tetragonal CdAlCl₄ (space group I4₁/a, tetragonal) / ML-r²SCAN / energy separation to the next conduction band 1.16 eV
orthorhombic Ca₃GeSe₄ (space group Pmn2₁, orthorhombic) / ML-r²SCAN+rVV10 / energy separation to the next conduction band 0.04 eV